Estimates from a network trained on simulations for real and hypothetical materials (not calculations).

ML-DFT (r2SCAN) gives silver palladium oxide (AgPdO3) [Cmmm, #65] a plasma frequency of 1.7 eV.

ML-DFT (r2SCAN) predicts that cerium rhenium carbide (Ce2ReC2) [Pnma, #62] has a plasma frequency of 1.5 eV.

ML-DFT (r2SCAN) gives MgFe2Ir2 [P4/nmm] a plasma frequency of 3.5 eV.

ML-DFT (r2SCAN) gives La15Pm5Ni4Rh12 intermetallic [P-3m1, #164] a plasma frequency of 2.6 eV.